Values estimated by a neural network for materials that may not exist

Calculations on the point defect S(P) in silicon pyrophosphate in C2/c (optimal growth conditions for forming the defect) with ML-r2SCAN with HSE06 band edges (remark: further charges may be stable) yield a formation energy with Fermi level in mid gap of 2.0 eV.
Calculations on a CaClPSr(112̄0) slab in R3m with ML-r2SCAN yield a surface energy of 0.7 J/m2.